the Ba-Ca-Sn-Pd compound Ba$_2$Ca$_8$Sn$_2$Pd$_7$ (Pmmm) was studied in ML-r2SCAN, where its interband ε2 (2 eV) equals 10.8.
V$_5$Fe$_3$Os$_6$Ru$_9$C$_2$ (F$\bar{4}$3m) was studied in ML-r2SCAN, where its interband ε2 (2 eV) equals 44.6.
Within ML-r2SCAN, the Ca-Y-Rh compound CaYRh$_4$ (F$\bar{4}$3m) is found to have an interband ε2 (2 eV) of 20.5.
the Sr-Ag-Nb compound SrAgNb (C2/m) was studied in ML-r2SCAN, where its interband ε2 (2 eV) equals 16.7.
Within ML-r2SCAN, the Ti-Ni-Cr compound Ti$_3$Ni$_2$Cr$_3$ (P$\bar{6}$2m) is found to have an interband ε2 (2 eV) of 25.7.
YRu$_3$As$_2$ (yttrium ruthenium arsenide) (C2/m) was studied in ML-r2SCAN, where its interband ε2 (2 eV) equals 21.5.
Lu$_6$C$_5$ (lutetium carbide) (C2/m) was studied in ML-r2SCAN, where its interband ε2 (2 eV) equals 10.7.
Within ML-r2SCAN, the Ca-Mg-Cu-Ga compound CaMgCu$_2$Ga$_2$ (P$\bar{3}$m1) is found to have an interband ε2 (2 eV) of 12.9.